Properties predicted by machine learning for possibly hypothetical materials

We ran ML-r2SCAN with HSE06's shift on 94P₂O₅·6La₂O₃ glass (remark: a learned potential made the glass; this method failed a lab check) and found that its estimated Tauc gap is 7.02 eV. When Si₀.₈₃Al₀.₁₇O₀.₁₃₂N₁.₁₈₉ glass is calculated with ML-r2SCAN with HSE06's shift (remark: a learned potential made the glass; this method failed a lab check), the estimated Tauc gap is 4.65 eV. We ran ML-r2SCAN with HSE06's shift on 69.8SiO₂·18.3B₂O₃·11.8GeO₂ glass (remark: a learned potential made the glass; this method failed a lab check) and found that its estimated Tauc gap is 6.75 eV. When Ga₉Sb₅₀Se₄₁ glass is calculated with ML-r2SCAN with HSE06's shift (remark: a learned potential made the glass; this method failed a lab check), the estimated Tauc gap is 0.61 eV. We ran ML-r2SCAN with HSE06's shift on Hf₀.₃₂Sr₀.₂₉Sc₀.₁₉Al₀.₂O₁.₀₁N₀.₃₃₇ glass (remark: a learned potential made the glass; this method failed a lab check) and found that its estimated Tauc gap is 3.88 eV. When 37.7La₂O₃·37.7Nb₂O₅·24.6TiO₂ glass is calculated with ML-r2SCAN with HSE06's shift (remark: a learned potential made the glass; this method failed a lab check), the estimated Tauc gap is 4.53 eV. We ran ML-r2SCAN with HSE06's shift on amorphous Hf64La36 oxynitride with 17% N (remark: a learned potential made the glass; this method failed a lab check) and found that its estimated Tauc gap is 3.93 eV. When 52.8La₂O₃·32.4Al₂O₃·14.8TiO₂ glass is calculated with ML-r2SCAN with HSE06's shift (remark: a learned potential made the glass; this method failed a lab check), the estimated Tauc gap is 4.90 eV. When In₁₅Ga₁₀As₁₉Se₅₆ glass is calculated with ML-r2SCAN with HSE06's shift (remark: a learned potential made the glass; this method failed a lab check), the estimated Tauc gap is 1.44 eV. When Ta₂₇Ge₅₀Sb₂₃ glass is calculated with ML-r2SCAN with HSE06's shift (remark: a learned potential made the glass; this method failed a lab check), the estimated Tauc gap is 1.31 eV. We ran ML-r2SCAN with HSE06's shift on In₉S₉₁ glass (remark: a learned potential made the glass; this method failed a lab check) and found that its estimated Tauc gap is 2.13 eV. We ran ML-r2SCAN with HSE06's shift on amorphous Zn56Ga36W8 oxide (remark: a learned potential made the glass; this method failed a lab check) and found that its estimated Tauc gap is 3.26 eV. We ran ML-r2SCAN with HSE06's shift on amorphous As30Ge10Se60 (remark: a learned potential made the glass; this method failed a lab check) and found that its estimated Tauc gap is 1.65 eV. When Sc₇Ge₃₀Se₆₃ glass is calculated with ML-r2SCAN with HSE06's shift (remark: a learned potential made the glass; this method failed a lab check), the estimated Tauc gap is 1.58 eV. When 60.8ZrO₂·36.1TiO₂·3.1Ta₂O₅ glass is calculated with ML-r2SCAN with HSE06's shift (remark: a learned potential made the glass; this method failed a lab check), the estimated Tauc gap is 4.32 eV. We ran ML-r2SCAN with HSE06's shift on 83PbO·17TiO₂ glass (remark: a learned potential made the glass; this method failed a lab check) and found that its estimated Tauc gap is 2.86 eV.